Neural-network predictions for known or invented materials (not first-principles results)

Sb in R-3m, dilute Sr solute | ML-r2SCAN+rVV10 | heat of solution from its element: -1.16 eV